Estimates, from a fitted model

ML-estimated formation enthalpy [eV/atom]:
Ni₃WO₆ = -1.65
As₅Ba₂Sr₄Y = -1.34
Tm₂Mo₃S₁₂ = -0.98
Ba₀.₈Cs₀.₂Fe₂Se₃ = -0.97
CrBr = -0.68
Zr₈W = -0.04
Sr₂InI₃Cl₄ = -1.87
NaCdCl3 = -1.65